Machine-learning estimates, not calculations

{"compound": "α-quartz GeO2", "space_group": "P3121", "system": "Al on Ge's site next to Ca on Ge's site", "method": "surrogate HSE06", "association energy (energy cost of separating the pair) for Al_{Ge} (q = 0) + Ca_{Ge} (q = 0) → (Al_{Ge}–Ca_{Ge}) (q = 0) [eV]": 1.51}